Task: estimate the ML-RPBE result for the (021) surface of Ba2AgN [Cmcm].
Answer: ΔE_H (RPBE) -0.55 eV

Q: What does ML-r2SCAN+rVV10 with HSE06 band edges give for single-layer PbI2/PtTe2 (remark: this method failed a lab check)?
A: The electron barrier height is 0.13 eV.

Task: estimate the ML-r2SCAN+rVV10 with HSE06 band edges result for the InGaP2(001) [zincblende (100)]/BiGaO3(001) interface, fit 3.
Answer: barrier height for holes going from InGaP2 to BiGaO3 1.95 eV

Task: estimate the ML-r2SCAN+rVV10 result for Pd(111) in contact with NiGe(210) (remark: this method failed a lab check).
Answer: work of interfacial separation per unit area 3.21 J/m²

Q: What does ML-r²SCAN give for orthorhombic Ba3S2F [Immm, orthorhombic]?
A: The predicted VBM–CBM gap is 0.00 eV.

Q: What does ML-r2SCAN+U give for Ni and Ru on each other's sites in Ni7RuO16 [P-3m1] (charge: 0)?
A: The ΔE for site exchange of a nearby atom pair is 0.08 eV.

Task: estimate the ML-HSE06+SOC result for the interface of AlxGa1−xAs (x = 0.3125) with GaAs1−xPx (x = 0.375), coherently strained to (110)-oriented AlAs0.5P0.5 (remark: this method failed a lab check).
Answer: barrier height for electrons going from Al0.3125Ga0.6875As to GaAs0.625P0.375 0.05 eV

Q: What does ML-r²SCAN give for BaPd on amorphous SiO2 (remark: a learned potential made the glass; this method failed a lab check)?
A: The effective gate work function φ_m,eff is 2.83 eV.